Estimates, from a fitted model

# ML-estimated band gap [eV]; ML-estimated highest phonon frequency [cm⁻¹]
Cs$_{3}$Pr$_{0.9}$La$_{0.1}$Cl$_{6}$ = 6.2 252
LiAl$_{0.95}$Ga$_{0.05}$Cl$_{4}$ [P2$_{1}$/c, monoclinic] = 6.9 537
PbTe$_{0.45}$Se$_{0.55}$ = 0.25 43.8
Ag$_{2}$ZnPdO$_{4}$ = 1.3 619
Gd$_{2}$FeAlO$_{6}$ = 2.7 724
Hg$_{3}$PSe$_{4}$Cl = 2.3 442
Cs$_{2}$Fe$_{2}$(SeO$_{4}$)$_{3}$ = 2.5 913
Ba$_{0.9}$Pb$_{0.1}$F$_{2}$ [Fm$\bar{3}$m, cubic] = 7.6 314
LaS$_{4}$P = 3.6 575
Li$_{2}$Co$_{0.75}$Cd$_{0.25}$Cl$_{4}$ = 3.6 377
SnV$_{4}$S$_{8}$ = 0.24 426
K0.81Na0.19F = 10.3 253
Gd$_{3}$Te$_{4}$S$_{12}$F = 1.7 438
Tl$_{3}$Sb$_{0.3}$As$_{0.7}$Se$_{3}$ = 1.3 247
BiCsOS = 2.0 594
EuCu3Mn4O12 = 0.58 648